Approximate values from a learned model for known or invented materials (not first-principles results):

When In$_{23}$S$_{38}$Si$_{39}$ glass is calculated with ML-r²SCAN+rVV10 (remark: a learned potential made the glass), the density (d) is 3.50 g/cc. When Ge$_{33}$Sb$_{38}$Te$_{29}$ glass is calculated with ML-r²SCAN+rVV10 (remark: a learned potential made the glass), the density (d) is 5.78 g/cc. When Ti$_{0.42}$Hf$_{0.35}$Zr$_{0.14}$Nb$_{0.09}$O$_{2.045}$ glass is calculated with ML-r²SCAN+rVV10 (remark: a learned potential made the glass), the density (d) is 6.23 g/cc. We ran ML-r²SCAN+rVV10 on Si$_{0.95}$Zn$_{0.05}$O$_{1.95}$ glass (remark: a learned potential made the glass) and found that its density (d) is 2.29 g/cc.